Machine-learning estimates, not calculations

[estimated HSE06 hybrid DFT] α-quartz SiO2 (space group P3221), Sc on Si's site next to interstitial C: Eb (positive if bound) for (Sc(Si)-C(i))[0] formed from Sc(Si)[1-] + C(i)[1+] = 1.69 eV